| Formula | Space group | System | Functional | Remark | Result |
|---|---|---|---|---|---|
| Cs2Al4CuNiO9 | P21/c | - | ML-r²SCAN+U | - | K_0 71 GPa |
| PbSiO₄(101) surface | #141 | from the bulk band edges | ML-hybrid DFT (HSE06) | - | IP 7.97 eV |
| Sn₂HfS₄ | #139 | - | ML-DFT (r2SCAN) | - | shear modulus 27.6 GPa |
| DyLa2O4Cl | P4/mmm | - | ML-r²SCANh | without LO-TO splitting | maximum zone-center phonon frequency (no LO-TO splitting) 553 cm-1 |
| Ba6RhLiAu2 | P-421m | - | ML-DFT (r2SCAN) | - | shear modulus 7.8 GPa |
| AgZnAsSe₄ | #82 | - | ML-DD-r²SCANH with spin-orbit coupling | - | predicted band gap 1.70 eV |
| SrZnOPo | P63mc | (10-10) surface | ML-r²SCAN+rVV10 | - | IP 4.40 eV |
| TaNi₅Pt₂(110) surface | #65 | - | ML-RPBE | - | adsorption energy of atomic hydrogen at the GGA-RPBE level -0.46 eV |